Estimates, from a fitted model

# ML-estimated Debye temperature [K]; ML-estimated room-temperature thermal conductivity [W/(m K)]; ML-estimated point of fusion [kelvin]; ML-estimated volume per atom [Å³]; ML-estimated coefficient of linear thermal expansion [ppm/°C]
W5SiLi2 = 337 17 2095 14.42 8
LaCu0.376Ag0.024Te2 = 213 1.0 1519 30.0 14
MgFe = 399 25 1208 16.09 17
MoSe1.97S0.03 = 254 27 1505 20.1 9
Sn2Ni2Ca [I4/mmm] = 242 29 1305 19.81 16
SbSCl [Pmmn] = 185 1.3 633 25.3 23
Pd0.76Y0.24 = 316 59 1868 16.87 12
Ca2CuTe0.41Mo0.59O6 = 467 1.9 1699 12.09 11
Cr0.9Fe0.1 = 571 13 1862 12.03 9
RuSn3Ce = 216 8 1373 23.3 13
NbHfZrVGe = 299 19 2034 18.11 7.6
Ir2Rh15Se15 = 270 5.1 1354 17.01 10
Pd2PrSb2 = 208 16 1561 21.8 16
Mo3B4La2 = 398 15 2063 15.04 6.0
Ti2Si2Gd = 417 16 2107 18.30 10
Rh3Ba2S2 = 239 7.4 1570 22.2 12
SrMn2GaSb3 = 226 1.6 1188 26.5 16
Ti0.9Mo0.1B1.97 = 1126 71 3250 8.61 7.1
Re0.9Mo0.1 = 381 30 3076 14.77 6.3
HfPrGe = 250 5.8 2034 24.0 10
Ru2EuAs2 = 245 11 1624 18.80 15
Al1.01Co0.495Ni0.4455Pd0.0495 = 520 37 1656 12.07 12
VInS2O8 [P21/c] = 306 2.2 871 13.57 17
Sn2Zn2YSbP4 = 303 1.8 1141 23.8 7.9